compound & space group & method & reflectance (λ = 550 nm) [%] \\
\hline
Sc$_{3}$RuB$_{7}$ & Cmcm, no. 63 & ML-r2SCAN & 44.1 \\
Sc2PSe & Pmmn & ML-r2SCAN & 28.4 \\
Li4Zn2Ag3Pd & P63/mmc & ML-r2SCAN & 81.9 \\
Sc$_{2}$CrMn$_{3}$ & P6$_{3}$/mmc, no. 194 & ML-r2SCAN & 49.8 \\
CaRhSn$_{3}$ & I4mm, no. 107 & ML-r2SCAN & 54.1 \\
CuAuGa & Fmmm, no. 69 & ML-r2SCAN & 67.8 \\
LaBaIrGa & Amm2 & ML-r2SCAN & 48.9 \\
Pt2Ga9 & Pc & ML-r2SCAN & 65.5 \\
ZrMgGa$_{3}$ & P$\bar{6}$2m, no. 189 & ML-r2SCAN & 57.9 \\
Ni$_{2}$Sc$_{3}$ & R$\bar{3}$m, no. 166 & ML-r2SCAN & 45.1 \\
GaNb$_{5}$W$_{6}$ & Immm, no. 71 & ML-r2SCAN & 56.2 \\
Al14CuPt3 & P-31m & ML-r2SCAN & 64.4 \\
Ba$_{2}$Al$_{2}$Ga$_{4}$AgPd$_{3}$ & Cmcm, no. 63 & ML-r2SCAN & 56.5 \\
SrAu$_{2}$Si$_{2}$ & I4/mmm, no. 139 & ML-r2SCAN & 44.7 \\
Mg$_{9}$Zn$_{3}$InCu$_{3}$NiAu$_{3}$ & P1, no. 1 & ML-r2SCAN & 75.0 \\
Ba$_{3}$AlSi$_{3}$ & C2/m, no. 12 & ML-r2SCAN & 43.4 \\
La$_{2}$Ag$_{3}$Zn$_{4}$Ga & P$\bar{4}$m2, no. 115 & ML-r2SCAN & 62.1 \\
digadolinium carbide (Gd$_{2}$C) & P$\bar{3}$m1, no. 164 & ML-r2SCAN & 35.7 \\
Sr$_{3}$Pt$_{2}$Au & Immm, no. 71 & ML-r2SCAN & 44.0 \\
Ho$_{5}$As$_{3}$N$_{2}$ & Fm$\bar{3}$m, no. 225 & ML-r²SCAN+rVV10 & 33.2 \\
SrLa3Au3 & R-3 & ML-r2SCAN & 62.0 \\
TiTa$_{4}$W & C2/m, no. 12 & ML-r2SCAN & 44.4 \\
HfV2Si6 & C222 & ML-r2SCAN & 49.5 \\
MgTiPdSr & P4mm, no. 99 & ML-r2SCAN & 54.0 \\
V$_{2}$SnN & P6$_{3}$/mmc, no. 194 & ML-r2SCAN & 52.7 \\
Dy$_{3}$U$_{2}$Ru$_{4}$ & C2/m, no. 12 & ML-r2SCAN & 55.3 \\
YZrGe & I4/mmm, no. 139 & ML-r2SCAN & 46.3 \\
Ni$_{3}$Te$_{4}$ & R$\bar{3}$m, no. 166 & ML-r²SCAN+rVV10 & 64.7 \\
Ir$_{7}$Al$_{6}$Si$_{8}$ & Fm$\bar{3}$m, no. 225 & ML-r2SCAN & 37.3 \\
CaCu$_{3}$Al$_{2}$ & Cmmm, no. 65 & ML-r2SCAN & 54.0 \\
YPdAl$_{4}$Si$_{2}$ & P4/mmm, no. 123 & ML-r2SCAN & 54.8 \\
Y$_{7}$Zr$_{3}$Co$_{3}$Ge$_{11}$ & P4/nmm, no. 129 & ML-r2SCAN & 46.8 \\